Surrogate-model predictions for known or invented materials

## BAs(110) [F4̄3m]/SiC₂N₄(100) [Pn3̄m], lattice match 4
ML-r2SCAN+rVV10 with HSE06 band edges results
valence offset (film less substrate): 2.1 eV

## Mg₂NF(001) [I4₁/amd]/CaMg₂As₂(0001) [P3̄m1]
ML-r2SCAN+rVV10 with HSE06 band edges results
valence offset (film less substrate): -1.5 eV

## Ca₃AcRh₂Co₂Au₄ (space group P2/m)
ML-DFT (PBEsol) results
bulk modulus: 92 GPa

## Cu2Te3 (space group R-3m), Cu and Te on each other's sites, charge: 0
ML-r2SCAN+rVV10 results
energy to exchange two nearby atoms: 1.3 eV

## Pt₂BeAl₃ (space group Pmc2₁)
ML-DFT (r2SCAN) results
plasma frequency: 4.8 eV

## Al₁₁Ge₁₀ (101) surface (space group I4/mmm)
ML-DFT (r2SCAN) results
surface energy: 0.8 J/m2

## Sr₄PdO₆ (space group R3̄c)
ML-DFT (r2SCAN) results
mean linear thermal expansion at 300 K: 12 ppm/K

## Cs₃MoO₅ (space group P1̄)
ML-r2SCAN+U results
hole mass: 19 m_e

## Ir(111)/monolayer ZrNCl
ML-r2SCAN+rVV10 with HSE06 band edges results
remark: this method failed a lab check
electron barrier: 0.5 eV

## GaSiCN (100) surface (space group I2₁2₁2₁), from the bulk band edges
ML-hybrid DFT (HSE06) results
ionization potential: 6.5 eV

## film of Li(110) on Hf-terminated SrHfO₃(101)
ML-r2SCAN+rVV10 results
remark: this method failed a lab check
work of separation: 1.2 J/m²

## Ta4B5 (space group I4/m)
ML-r2SCAN, quasi-harmonic to first order results
mean linear thermal expansion at 300 K by r2SCAN: 5 10⁻⁶/K